trigonal InTeAt [P3m1]; ML-r2SCAN+rVV10; CBM effective mass 0.31 m_e
monoclinic Ca$_{2}$La$_{3}$Ga$_{4}$Ag$_{26}$ [Pm]; ML-DFT (r2SCAN) (remark: without LO-TO splitting); ω$_{max}$(Γ) 206 cm⁻¹
O-terminated diamond(100) with a Hf$_{2}$Pd overlayer; ML-r2SCAN with HSE06 band edges (remark: this method failed a lab check); E$_{c}$ − E$_{F}$ at the interface 2.92 eV
non-crystalline (B$_{2}$O$_{3}$)$_{0.342}$(SiO$_{2}$)$_{0.55}$(CaO)$_{0.107}$; ML-r2SCAN with HSE06's shift (remark: a learned potential made the glass; this method failed a lab check); estimated Tauc gap 7.53 eV
tetragonal NaCuHfS$_{3}$ [P4/m]; ML-DFT (r2SCAN); clamped-ion permittivity ε$_{∞}$ computed with the r2SCAN functional 6.75
SiO$_{2}$/HfO$_{2}$ (amorphous, oxide dipole layer with Zr/Ag = 75/25); ML-DFT (r2SCAN) (remark: a learned potential made the glass; this method failed a lab check; the HfO2 is largely crystalline); V$_{th}$ shift -0.425 V
monoclinic Na$_{3}$Sr$_{4}$Ca$_{2}$Ag$_{3}$Cl$_{18}$ [C2]; ML-hybrid DFT (HSE06); estimated energy band gap 4.97 eV
monoclinic CaLuScZrS$_{6}$ [C2]; ML-DFT (r2SCAN); r2SCAN-BTE orientationally averaged lattice thermal conductivity at 300 K in the isotopically pure limit 3.3 W/m-K
interface of SrSnO$_{3}$ with Ba$_{0.5}$Sr$_{0.5}$TiO$_{3}$ (substrate: SrSnO$_{3}$(001)); an ML model of a dielectric-dependent hybrid+SOC (remark: this method failed a lab check); valence band offset E$_{v}$(SrSnO$_{3}$) − E$_{v}$(Ba$_{0.5}$Sr$_{0.5}$TiO$_{3}$) -1.00 eV
cubic Cu(110) on tetragonal Ca$_{4}$Bi$_{2}$O(001); ML-r2SCAN+rVV10 (remark: this method failed a lab check); work of separation per unit area 1.44 J m⁻²
amorphous Nb39Zr29Al22Si10 oxide; ML-r2SCAN with HSE06's shift (remark: a learned potential made the glass; this method failed a lab check); estimated Tauc gap 4.42 eV
non-crystalline Ga$_{25}$Ge$_{19}$Se$_{56}$; ML-r2SCAN+rVV10 (remark: a learned potential made the glass); formation energy -0.41 eV/atom
rhombohedral MgTa$_{2}$O$_{6}$ [R3]; ML-hybrid DFT (HSE06); ΔH$_{f}$ -2.93 eV/atom
monoclinic Sc$_{5}$Nb$_{2}$C$_{5}$ [C2/m]; ML-DFT (r2SCAN); bulk modulus B 149 GPa
tetragonal Mg$_{5}$OS$_{4}$ [I-4]; ML-DFT (r2SCAN); bulk modulus B 68 GPa
non-crystalline Ge$_{21}$Te$_{33}$Se$_{46}$; ML-r2SCAN with HSE06's shift (remark: a learned potential made the glass; this method failed a lab check); estimated Tauc gap 1.10 eV
orthorhombic La$_{6}$In$_{8}$Ga$_{6}$Ge$_{3}$Pd$_{4}$ [Pca2$_{1}$]; ML-DFT (r2SCAN); estimated energy band gap 0.00 eV
monoclinic LiInMo$_{2}$O$_{8}$ [P2$_{1}$/c], copper on the lithium site, in the growth that favours it most; ML-r2SCAN with HSE06 band edges (remark: further charges may be stable); defect formation energy E^f for a mid-gap Fermi level -0.32 eV
Ba2TiSi2O8 [P4bm], Fe on Ba's site; ML-hybrid DFT (HSE06) (remark: further charges may be stable); (0/−1) thermodynamic transition level above the valence band edge 4.34 eV
CdZn4Te4S [Imm2], N on S's site, in the growth that favours it most; ML-r2SCAN+rVV10 with HSE06 band edges (remark: further charges may be stable); defect formation energy E^f for a mid-gap Fermi level 1.39 eV
1L SnSe$_{2}$ contacted by Rh(110); ML-r2SCAN+rVV10 with HSE06 band edges (remark: this method failed a lab check); E$_{c}$ − E$_{F}$ at the interface 0.26 eV
Hg2Sn2Sb3As [C2], (001) surface; ML-RPBE; γ$_{surf}$ 0.15 J m⁻²
tetragonal Ta$_{2}$TiSnSe$_{7}$ [I4/mcm]; ML-DFT (r2SCAN); modulus of rigidity 22.2 GPa
trigonal Hf$_{4}$AlN$_{2}$ [P3m1]; ML-DFT (r2SCAN); estimated energy band gap 0.00 eV
SrVO3 on ZnO(000-1); ML-DFT (r2SCAN); interfacial energy σ 0.34 J m⁻²
Zn3In2Sn3 [C2]; ML-hybrid DFT (HSE06); estimated energy band gap 0.00 eV
BaHf0.5Ti0.5O3/BiLuO3 on KTa0.75Nb0.25O3(001); an ML model of a dielectric-dependent hybrid+SOC (remark: this method failed a lab check); valence band offset E$_{v}$(BaHf$_{0.5}$Ti$_{0.5}$O$_{3}$) − E$_{v}$(BiLuO$_{3}$) -1.26 eV
Mg2HfSe4 [Cmmm], neutral Mg vacancy, Mg-rich; ML-r2SCAN+rVV10; ΔE$_{f}$ 4.82 eV
hexagonal Rb$_{6}$CoSe$_{4}$ [P6$_{3}$mc], (10-10)-oriented surface, from the bulk band edges; ML-hybrid DFT (HSE06); IP 2.86 eV
tetragonal YSi$_{2}$(103)/orthorhombic Sr$_{2}$GeSe$_{4}$(010) interface; ML-r2SCAN+rVV10 with HSE06 band edges (remark: this method failed a lab check); E$_{c}$ − E$_{F}$ at the interface 1.03 eV
orthorhombic TeRuZn [Cmcm], (101)-oriented surface; ML-DFT (r2SCAN); γ$_{surf}$ 0.52 J m⁻²
hexagonal Ru(10-10) on cubic ZnS(110); ML-r2SCAN+rVV10 (remark: this method failed a lab check); work of separation per unit area 2.19 J m⁻²